ML-r²SCAN+rVV10 with HSE06 band edges gives Fm-3m NbN(100) on I4/mmm BaO2(001) (remark: this method failed a lab check) an electron barrier of 1.98 eV.
ML-r²SCAN+rVV10 predicts that a tantalum ditelluride (201̄) [C2/m]/potassium bromide (110) [Fm3̄m] stack, fit 2 (remark: this method failed a lab check) has a work of separation of 0.20 J/m².
ML-HSE06 hybrid DFT predicts that Fe on Cu's site in Cu2WSe4 (I-42m) (remark: further charges may be stable) has a transition level above valence band (+1/0) of 0.36 eV.
ML-r²SCAN+rVV10 gives amorphous GaOxNy (O:N = 52:48) (remark: a learned potential made the glass) a density of 5.31 g/cm³.
ML-HSE06 hybrid DFT gives SiLaO₄ (Pnc2, No. 30) an estimated band gap of 4.17 eV.
ML-r2SCAN meta-GGA gives the (100) face of Cs₂Ca₃(SO₄)₄ (P2₁/c, No. 14) (from the bulk band edges) an ionization energy of 7.21 eV.
ML-r2SCAN meta-GGA predicts that the niobium tungsten carbide NbW₂C₃ (P6̄m2, No. 187) has a plasma frequency of 4.07 eV.
an ML model of a dielectric-dependent hybrid + SOC predicts that β-Al1.5In0.25Ga0.25O3/β-Al0.75In0.5Ga0.75O3 on β-Ga2O3(−201) (remark: this method failed a lab check) has a hole barrier from the first layer into the second of -0.50 eV.
ML-r²SCAN+rVV10 with HSE06 band edges gives iridium (111)/zinc oxide (112̄0) an electron barrier of 0.43 eV.
ML-r2SCAN meta-GGA gives NiGa₄Al intermetallic (I4/mcm, No. 140) a formation energy of -0.18 eV per atom.
ML-r2SCAN meta-GGA gives the (001) surface of CrPd5Cu4 (P4/mmm) a surface energy of 1.69 J/m².
ML-r2SCAN meta-GGA gives the (131) face of cesium europium fluoride CsEu₂F₈ (Cmmm, No. 65) a work function of 6.74 eV.